Compound, Method, Remark, Result
"In0.1875Al0.125Ga0.6875As/In0.25Al0.75As heterojunction, pseudomorphic on InP(110)", ML-HSE06 + SOC, this method failed a lab check, valence band step from In0.25Al0.75As to In0.1875Al0.125Ga0.6875As 0.3 eV
"GaP0.9375Sb0.0625/In0.125Al0.875P heterojunction, pseudomorphic on GaAs(001)", ML-HSE06 + SOC, this method failed a lab check, valence band step from In0.125Al0.875P to GaP0.9375Sb0.0625 0.7 eV